Machine-learning estimates:

At the ML-r2SCAN+U level, CdMg2VF8 in Cmmm (at 300 K) shows a % of heat-carrying phonon scattering from 4ph processes of 11.2.
According to ML-DFT (r2SCAN), Co2FeO4 (iron cobaltite) in Imma, no. 74 (temp. 300 K) has a % of heat-carrying phonon scattering from 4ph processes of 3.34.
At the ML-r2SCAN+U level, Ag2BScO4 in P-3m1, no. 164 (temp. 300 K) shows a % of heat-carrying phonon scattering from 4ph processes of 18.5.
According to ML-DFT (r2SCAN), AlCd2AgS4 in I-42m, no. 121 (temp. 300 K) has a % of heat-carrying phonon scattering from 4ph processes of 30.5.